# Learned estimates of DFT results for real and hypothetical materials (not first-principles results)

Calculations on Ir2MgY2 (Immm) with ML-DFT (r2SCAN) yield a plasma energy of 3.9 eV.
Calculations on amorphous Zn54Sn39Ge7 oxide with ML-r²SCAN+rVV10 (remark: a learned potential made the glass) yield a Young's modulus of elasticity of 110 GPa.
With ML-r²SCAN+rVV10 with HSE06 band edges, we obtain for Te substituting for Sb in ScSbSe3 (P21/m) (remark: further charges may be stable) an acceptor level (0/−1) above Ev of 0.4 eV.
With ML-DFT (r2SCAN), we obtain for a (100) slab of Pb2Sn (Fm-3m) a specific surface energy of 0.4 J/m².
Calculations on RbO(011) covered by cubic LaAlO3(110) with ML-r²SCAN+rVV10 with HSE06 band edges yield a VBO (film − the substrate) of -3.3 eV.
With ML-hybrid DFT (HSE06), we obtain for As3NO9 (Cc) a heat of formation of -0.8 eV atom⁻¹.
Calculations on LaGaO3/K0.5Ag0.5Ta0.25Nb0.75O3 on BaSn0.5Ti0.5O3(001) with an ML model of a dielectric-dependent hybrid + SOC (remark: this method failed a lab check) yield a VBO (first layer − the second layer) of -0.3 eV.
With ML-r²SCAN with HSE06 band edges, we obtain for a Ni interstitial in BeNi3O4 (Pmn21) (remark: further charges may be stable) a donor level (+1/0) above Ev of 2.4 eV.